Machine-learning estimates, not calculations

With estimated r2SCAN+rVV10, we obtain for Sb2AsS2(20-1) [C2/m] covered by cadmium cyanamide (01-12) [R-3m] a work of interfacial separation of 0.44 J m-2.
Calculations on molybdenum phosphide (10-11) [P-6m2] covered by yttrium dihydride (110) [Fm-3m] with estimated r2SCAN+rVV10 yield a work of interfacial separation of 2.32 J m-2.